These calculated values have been blurred a little, so none is exact

Task: estimate the approximate r2SCAN result for diffusing Ga interstitials in the +1 charge state in Hf0.5Zr0.5O2 in hafnia's polar orthorhombic form, with Hf and Zr in alternate (001) planes.
Answer: activation energy for migration (along [1 0 0]) 1.47 eV

Q: What does approximate r2SCAN give for substitutional W on the Au sublattice diffusing with a Au vacancy in Au (Fm-3m) (fcc)?
A: The migration barrier (in all three dimensions) is 1.15 eV.